Machine-learning estimates, not calculations

Rh (001)/Ni2Si (210) interface; ML-r2SCAN+rVV10 (remark: this method has passed no lab check, and failed one on pairs that react); ideal work of separation 4.6 J m-2
Ru2Si (100) [Pnma]/Zr5Te6 (10-10) [P-3m1]; ML-r2SCAN+rVV10; ideal work of separation 3.11 J m-2